ML-r²SCAN+rVV10 gives glassy S0.58Ge0.23Se0.13As0.06 (remark: a learned potential made the glass) a formation energy of -0.19 eV/atom.

ML-r²SCAN+rVV10 gives glassy Te0.83Ge0.13Sb0.04 (remark: a learned potential made the glass) a formation energy of 0.09 eV/atom.

ML-r²SCAN+rVV10 predicts that amorphous Sn77C23 oxide (remark: a learned potential made the glass) has a formation energy of -1.78 eV/atom.

ML-r²SCAN+rVV10 gives glassy Sn0.53Al0.25Zn0.17In0.05O1.68 (remark: a learned potential made the glass) a formation energy of -2.06 eV/atom.

ML-r²SCAN+rVV10 gives amorphous Si18Te61Se21 (remark: a learned potential made the glass) a formation energy of -0.06 eV/atom.

ML-r²SCAN+rVV10 predicts that amorphous Sb37Ge16Ni47 (remark: a learned potential made the glass) has a formation energy of -0.05 eV/atom.

ML-r²SCAN+rVV10 gives amorphous Ta43Mg31Ge26 oxide (remark: a learned potential made the glass) a formation energy of -2.70 eV/atom.

ML-r²SCAN+rVV10 predicts that amorphous Ta75Nb21La4 oxide (remark: a learned potential made the glass) has a formation energy of -3.02 eV/atom.

ML-r²SCAN+rVV10 predicts that glassy Al0.44Sc0.37Ca0.19O1.41 (remark: a learned potential made the glass) has a formation energy of -3.46 eV/atom.

ML-r²SCAN+rVV10 predicts that amorphous Ta81H19 at 2.066 g/cm³ (remark: a learned potential made the glass) has a formation energy of 0.14 eV/atom.

ML-r²SCAN gives melt-quenched amorphous Mn0.59P0.24Sc0.09Co0.08 (remark: a learned potential made the glass) a formation energy of -0.31 eV/atom.

ML-r²SCAN+rVV10 predicts that glassy Si-N (42 at.% N, balance Si, 2.884 g/cm3) (remark: a learned potential made the glass) has a formation energy of -0.64 eV/atom.

ML-r²SCAN+rVV10 predicts that glassy Nb0.52La0.32Si0.16O2.1 (remark: a learned potential made the glass) has a formation energy of -3.19 eV/atom.

ML-r²SCAN+rVV10 gives glassy Se0.43Sb0.38Ge0.19 (remark: a learned potential made the glass) a formation energy of -0.08 eV/atom.

ML-r²SCAN+rVV10 predicts that glassy Hf0.92B0.08Ox (remark: a learned potential made the glass) has a formation energy of -3.65 eV/atom.

ML-r²SCAN+rVV10 predicts that glassy Sn0.72Al0.17W0.11O2.02 (remark: a learned potential made the glass) has a formation energy of -2.00 eV/atom.

ML-r²SCAN+rVV10 predicts that amorphous Si64Ge23N13 oxide (remark: a learned potential made the glass) has a formation energy of -2.53 eV/atom.

ML-r²SCAN+rVV10 predicts that glassy Se0.66Te0.28Ga0.06 (remark: a learned potential made the glass) has a formation energy of 0.01 eV/atom.

ML-r²SCAN+rVV10 predicts that amorphous Al54Si42Ir4 oxide (remark: a learned potential made the glass) has a formation energy of -3.02 eV/atom.

ML-r²SCAN+rVV10 gives glassy Ta0.56Sr0.27Hf0.17O2.01 (remark: a learned potential made the glass) a formation energy of -3.27 eV/atom.

ML-r²SCAN predicts that melt-quenched amorphous Co0.6Fe0.31Pb0.09 (remark: a learned potential made the glass) has a formation energy of 0.14 eV/atom.

ML-r²SCAN+rVV10 predicts that glassy Te0.8S0.17Mg0.03 (remark: a learned potential made the glass) has a formation energy of 0.07 eV/atom.

ML-r²SCAN+rVV10 gives glassy hafnium aluminum zirconium oxynitride (Hf0.71Al0.19Zr0.1O1.506N0.266) (remark: a learned potential made the glass) a formation energy of -3.31 eV/atom.

ML-r²SCAN+rVV10 predicts that glassy Si-B-Ba-O-N (cation ratio Si:B:Ba = 35:33:32, N/(N+O) = 0.06) (remark: a learned potential made the glass) has a formation energy of -2.87 eV/atom.

ML-r²SCAN+rVV10 gives glassy Bi0.55Ta0.28Zn0.17O1.69 (remark: a learned potential made the glass) a formation energy of -1.99 eV/atom.

ML-r²SCAN+rVV10 gives glassy Sb0.46Ge0.27S0.2Te0.07 (remark: a learned potential made the glass) a formation energy of 0.03 eV/atom.

ML-r²SCAN+rVV10 predicts that glassy Sb0.72Se0.16Ge0.12 (remark: a learned potential made the glass) has a formation energy of 0.07 eV/atom.

ML-r²SCAN+rVV10 predicts that glassy La0.64Bi0.36Ox (remark: a learned potential made the glass) has a formation energy of -2.81 eV/atom.

ML-r²SCAN gives melt-quenched amorphous Y0.57Fe0.34W0.09 (remark: a learned potential made the glass) a formation energy of 0.25 eV/atom.

ML-r²SCAN+rVV10 gives amorphous Ge29Se25Te46 (remark: a learned potential made the glass) a formation energy of -0.03 eV/atom.

ML-r²SCAN predicts that amorphous Co74Ni8B12Ta6 (remark: a learned potential made the glass) has a formation energy of 0.05 eV/atom.

ML-r²SCAN+rVV10 gives glassy silicon aluminum zinc oxynitride (Si0.52Al0.34Zn0.14O0.972N0.479) (remark: a learned potential made the glass) a formation energy of -2.24 eV/atom.